At the ML-HSE06 level, Cs7Sc4VSe12 [P3m1] shows a predicted E_gap of 1.10 eV.

At the ML-HSE06 level, NiAt2H19C9N9O6 [P-1] shows a predicted E_gap of 3.49 eV.

At the ML-HSE06 level, Cs3K2AgBi2 [R-3m] shows a predicted E_gap of 1.18 eV.

According to ML-HSE06, Zn15Cd16SnTe32 [I-4m2] has a predicted E_gap of 1.09 eV.

At the ML-HSE06 level, BiNbMoO6 [Pc] shows a predicted E_gap of 1.26 eV.

According to ML-HSEsol, Mg5Zn24SnSe30 [P1] has a predicted E_gap of 1.50 eV.

According to ML-G0W0 with spin-orbit coupling, Sc2SeS2 [Immm] has a predicted E_gap of 2.47 eV.

According to ML-HSE06, TaTiSe4 [C2/m] has a predicted E_gap of 0.00 eV.

According to ML-HSE06, C9H12N2O [P21] has a predicted E_gap of 4.66 eV.

According to ML-evGW0, Ba8Zr3Ta4O24 [I4/mmm] has a predicted E_gap of 4.87 eV.

At the ML-HSE06 level, YCu12Ir7Cl42F6 [P-3m1] shows a predicted E_gap of 0.23 eV.

At the ML-GW (G₀W₀@r2SCAN) level, NaCuSi6As6 [P2/m] shows a predicted E_gap of 1.65 eV.

At the ML-HSE06 level, GaZr2Te4 [P-3m1] shows a predicted E_gap of 0.00 eV.

According to ML-G0W0 with spin-orbit coupling, ordered InSb0.2P0.8 [I-4] has a predicted E_gap of 0.97 eV.

According to ML-HSE06, Cs5CaYbSb3 [P63/mmc] has a predicted E_gap of 1.04 eV.

At the ML-HSE06 level, LiMgPdZn3 [R3m] shows a predicted E_gap of 0.00 eV.

At the ML-HSE06 level, SrPbS2 [Cm] shows a predicted E_gap of 2.01 eV.

According to ML-HSE06, Sn2NiSb2 [Cmc21] has a predicted E_gap of 0.00 eV.

According to ML-HSE06, HgSn(BO3)2 [R-3] has a predicted E_gap of 3.54 eV.

According to ML-HSE06, RbGaI3 [P21/c] has a predicted E_gap of 3.46 eV.

At the ML-G0W0 with spin-orbit coupling level, Rb2ZnSnTe4 [I-42m] shows a predicted E_gap of 1.74 eV.

According to ML-HSE06, Rb5PaO5 [C2/c] has a predicted E_gap of 3.04 eV.

According to ML-HSE06, La5O4(SeO3)2Br3 [C2/m] has a predicted E_gap of 5.09 eV.

According to ML-HSE06, CaMgBiI [P3m1] has a predicted E_gap of 1.90 eV.